A fitted model's guesses for known or invented materials

ML-r²SCAN run on amorphous Co69Al19Hf7B5 (remark: a learned potential made the glass; the modulus is about 15% above a fully relaxed glass's) finished: Young's modulus = 150 GPa
ML-r²SCAN run on Ga2Pd5PtAu3 (#166) finished: E_f = -0.31 eV atom⁻¹
ML-HSE06 run on VSe (#160), point defect F_Se (remark: further charges may be stable) finished: (−1/0) thermodynamic transition level above the valence band edge = 1.58 eV
ML-r2SCAN+D3 run on non-crystalline Te-Si-Ge-Se (23 at.% Si, 22 at.% Ge and 22 at.% Se, balance Te) (remark: a learned potential made the glass) finished: ΔE_form = -0.05 eV atom⁻¹
ML-r2SCAN+rVV10 with HSE06 band edges run on W3Te2Se4 (P-6m2), W vacancy (remark: further charges may be stable) finished: (−1/0) thermodynamic transition level above the valence band edge = 0.78 eV
ML-r²SCAN run on Mg2Zr2Co2Pd5 (P2/m) finished: Drude plasma frequency = 2.90 eV
an ML model of the study of a defect (r2SCAN, against HSE06's band edges, with one trapped carrier's self-interaction removed) run on Ga2O3 (#12), point defect Rb_Ga (remark: further charges may be stable) finished: defect formation energy at mid-gap under the most favorable growth conditions = 5.86 eV
ML-HSE06 run on Be2GeSiP4 (#82), point defect Fe_Ge (remark: further charges may be stable) finished: (−1/0) thermodynamic transition level above the valence band edge = 0.30 eV